Estimated by a model fitted to DFT

{"compound": "α-Al2O3", "system": "complex of the V_O defect and Ta occupying one Al site at nearest-neighbour separation", "method": "surrogate HSE06", "binding energy for E_F pinned at the conduction band's bottom [eV]": 2.88}
{"compound": "wurtzite ZnO", "space_group": "P63mc", "system": "Cd-on-Zn substitution next to Ag on the Zn sublattice", "method": "surrogate HSE06", "association energy for Ag_Zn(0) + Cd_Zn(0) → Ag_Zn–Cd_Zn(0) [eV]": 0.15}
{"compound": "ZB InP", "system": "B-on-In substitution adjacent to the As-on-In substitution", "method": "ML-HSE06", "binding energy evaluated at mid-gap [eV]": 0.08}
{"compound": "ferroelectric orthorhombic HfO2", "system": "Ag at a Hf site next to substitutional Sn on the Hf sublattice", "method": "ML-estimated HSE06", "binding energy of the complex formed via Ag_Hf(-3) + Sn_Hf(0) → Ag_Hf–Sn_Hf(-3) [eV]": 0.21}
{"compound": "zinc-blende GaAs", "system": "complex of a Ge_Ga substitution and K replacing a Ga atom", "method": "estimated HSE06", "binding energy with the Fermi level at the conduction band's bottom [eV]": 0.64}
{"compound": "silicon", "system": "nearest-neighbour configuration of an extra Co atom between lattice sites and Mn at an interstitial site", "method": "estimated HSE06", "binding energy (Fermi level at the valence band's top) [eV]": -0.34}
{"compound": "wurtzite GaN", "system": "Be_i-N_i pair", "method": "estimated HSE06", "binding energy (positive if they attract) (between neutral defects) [eV]": 3.25}
{"compound": "hexagonal BN", "system": "Re_B-Si_B pair", "method": "ML-estimated HSE06", "binding energy (attraction positive) for Re_B(+2) + Si_B(+1) → Re_B–Si_B(+3) [eV]": -1.62}
{"compound": "c-BAs", "system": "Sn replacing a B atom beside substitutional Re on the B sublattice", "method": "estimated HSE06", "pair binding energy for a Fermi level at the conduction band's bottom [eV]": 0.08}
{"compound": "4H-SiC", "space_group": "P63mc", "system": "first-neighbour pair formed by one Ca atom in place of a host Si atom and the Be-on-Si substitution", "method": "ML-predicted HSE06", "binding energy of the +1 complex [eV]": 1.41}
{"compound": "beta-Ga2O3", "system": "first-neighbour pair formed by Te occupying one O site and an interstitial F atom", "method": "estimated HSE06", "energy gain upon Te_O(+2) + F_i(-1) → Te_O–F_i(+1) [eV]": 1.86}
{"compound": "α-SnO", "system": "complex of nitrogen replacing an oxygen atom and a Cr_i interstitial", "method": "ML-predicted HSE06", "binding energy of the neutral pair [eV]": 1.38}
{"compound": "α-quartz SiO2", "space_group": "P3221", "system": "Ca on Si's site next to interstitial vanadium (V, which isn't a vacancy)", "method": "surrogate HSE06", "binding energy of the complex (Ca_Si (q = -2) + vanadium_i (q = +1) → (Ca_Si–vanadium_i) (q = -1), positive if bound) [eV]": 3.01}
{"compound": "bixbyite In2O3", "system": "Ga_In-La_In pair", "method": "surrogate HSE06", "charge-neutral pair binding energy [eV]": 0.16}
{"compound": "Hf0.5Zr0.5O2 in hafnia's polar orthorhombic form, with Hf and Zr in alternate (001) planes", "system": "C_Zr-H_i complex", "method": "surrogate HSE06", "pair binding energy at total charge -3 [eV]": 1.82}
{"compound": "wurtzite AlN", "space_group": "P63mc", "system": "Cd_Al-Li_Al pair", "method": "ML-HSE06", "pair binding energy (Cd_Al(-1) + Li_Al(-1) → Cd_Al–Li_Al(-2)) [eV]": -0.21}